# Properties predicted by machine learning for known or invented materials

Q: What does ML-GW (G0W0@r2SCAN) give for Mg₂OSe [I4̄2d]?
A: The estimated band gap E_g is 4.37 eV.